Estimates, from a fitted model

# ML-estimated E_g [eV]; ML-estimated bulk modulus [GPa]
FeH2 (iron(II) hydride) = 2.41 117
Pr0.25La0.75Br3 = 5.07 30.9
Cs2NaNbBr6 = 1.60 15.4
CuSbPbS0.92Se2.08 (Pmn2_1) = 1.01 34.0
Nd(AlO2)3 = 6.31 168
Cu7SiSe5I (F-43m) = 1.82 68
Cr2Pd2O5 = 1.63 187
Li2Zn2CrP5O17 = 3.72 88
In32Rh6Se21 = 0.88 54
K2Cu0.04Cd0.96Se2O6 = 4.20 41.3
ordered Mg0.25Cd0.75Se = 2.28 52
Ga2SiTe = 1.45 60
BaMnF9 = 2.67 26.4
LaAsSe3 = 1.27 47.9
CsDyCdTe3 = 1.79 19.6
Pr3Ni5Te6I7 = 0.67 28.9
Zn2SiS4 = 3.70 60
Eu2SeO4 = 2.54 94
Ge0.97Si0.03Te2 = 0.40 21.9
GaAs0.99Bi0.01 = 1.29 74
Al0.64Ga1.36O3 = 5.61 197
Na4Ti3Te9 = 0.31 23.7
Ag3AuO3 = 1.28 74
Sb8Br2O11 = 2.86 29.5